Approximate values: calculated results with some random noise added.

When vacancy-mediated oxygen diffusion on the nitrogen sublattice in TaN (tantalum(III) nitride) (No. 187, WC-type) is treated with approximate r2SCAN meta-GGA, the upper bound on the 3D migration barrier is about 6.37 eV.
Using approximate r2SCAN meta-GGA, we find that the energy of segregation from the germanium interior to the interface for Sn substituting for Ge at the interface between GaAs and the Ge(110) substrate (areal density 0.73 × 10¹⁴ cm⁻²) is about -0.16 eV.
Here the transition level ε(0/+1) measured from the VBM for a nearest-neighbor Zr<sub>Al</sub>–Ti<sub>Al</sub> pair in wurtzite aluminium nitride is given by approximate HSE06 hybrid DFT as about 4.11 eV.
Note on monolayer HfS<sub>2</sub> stacked on monolayer TeO<sub>2</sub>: conduction band offset of the top layer with respect to the bottom layer with approximate r²SCAN+rVV10 with HSE06 band edges is about -2.20 eV.
We report the approximate HSE06 hybrid DFT [0 0 1] migration barrier for interstitial potassium diffusion in GeO<sub>2</sub> (germanium(IV) oxide) (No. 152, α-quartz, singly positive) as about 0.83 eV.
The approximate r²SCAN+rVV10 data give the W<sub>ad</sub> (unrelaxed) for the Au(110)–single-layer GaSe interface as 0.93 J m-2.
According to approximate r2SCAN meta-GGA, the formation energy of a vacancy for vacancy-mediated niobium diffusion on the nickel sublattice in Ni (nickel) (No. 225, fcc) equals 1.18 eV.
Method: approximate HSE06 hybrid DFT; property: pair binding energy (energy released on pairing) for neutral defects; structure: Si on Hf's site next to Sr on Hf's site in monoclinic HfO2 (P21/c) (remark: the host may rearrange around Si_Hf–Sr_Hf(0); the host may rearrange around Sr_Hf(0)); value: 1.8 eV.
Density functional theory with approximate r²SCAN (VASP, relaxed) puts the electron barrier height shift for In for Si in plane 2 (site 2, with 1 Hf and 4 Si as neighbours) at a contact of amorphous Hf0.50Si0.50 on Si, sample 3 at 0.2 eV.
System: a nearest-neighbor O<sub>C</sub>–B<sub>C</sub> pair in 3C-carborundum; functional: approximate r2SCAN meta-GGA; ΔE relative to the closest pair (lowest found, q = +1, d = 4.36 Å): about 0.3 eV.
In this work, the dopant energy at the interface relative to that in bulk GaAs for substitutional Sc on the Al or Ga site at the AlAs/GaAs(001) heterointerface (areal density 0.78 × 10¹⁴ cm⁻²) at the approximate r2SCAN meta-GGA level is about -0.14 eV.
Approximate r²SCAN (VASP, on a learned potential's structure, coarse mesh) segregation energy per defect for a Σ17(223) grain boundary in Cu with S for its roomy atom, in a 2-fold cell: -0.9 eV.
Estimated [0 0 1] migration barrier for Cl migration by the interstitial mechanism in HfSiO4 (I41/amd, zircon-type, charge -1) (remark: In r2SCAN a form with the displaced host atom further from the guest, or the host further rearranged, lies up to 0.6 eV below the lowest compact form) (approximate r2SCAN meta-GGA): 0.1 eV.
